Within ML-HSE06, antisite Sn on the Mg sublattice (Sn_Mg) in chalcopyrite MgSnP2 (remark: further charges may be stable) is found to have a charge-state transition level (+1/0) referenced to the VBM of 1.7 eV.

cubic Nd3Zn4Si13 [Pm-3n, no. 223] was studied in ML-r2SCAN, where its G equals 38 GPa.